ML estimates.

orthorhombic MgNaO₄P (Pnma, no. 62) / ML-r²SCAN+U and HSE06 / low-frequency dielectric constant: 6.39
V2Se3SO12 (C2/c) / ML-r²SCAN+U, with HSE06's ε∞ / low-frequency dielectric constant: 8.7
monoclinic Ag₆CuO₃S₁₁Y₇ (Cm, no. 8) / ML-r2SCAN / low-frequency dielectric constant: 19.4
tetragonal Fe₂Te₄W (I-42m, no. 121) / ML-r²SCAN and r²SCAN+rVV10 / low-frequency dielectric constant: 13.3
Mg14SrVO16 (Pmmm) / ML-r²SCAN+U and HSE06 / low-frequency dielectric constant: 12.8
AlSnTaO6 (Pnc2) / ML-r2SCAN / low-frequency dielectric constant: 18.0
monoclinic Al₄Ca₂MgNa₂Se₁₀ (C2, no. 5) / ML-r²SCAN and r²SCAN+rVV10 / low-frequency dielectric constant: 10.5
orthorhombic BiPdScSe₃ (P2₁2₁2₁, no. 19) / ML-r2SCAN / low-frequency dielectric constant: 35.0